Ir (111)/Si-terminated W5Si3-type W₅Si₃ (110) interface by ML-r2SCAN+rVV10 (remark: this method failed a lab check) -> work of separation 4.34 J m⁻²